Machine-learning estimates for known or invented materials (not simulated directly):

When Ti2Ru3Cd in P4/mmm is calculated with ML-DFT-r2SCAN, the speed of sound (transverse waves) is 2.99 km/s.